Output of a DFT surrogate for real and hypothetical materials (not calculations):

| Formula | Space group | Method | Vibrational free energy (600 K) [meV/atom] |
|---|---|---|---|
| PaS4Tl4 | C2/m | ML-r2SCAN+rVV10 | -245 |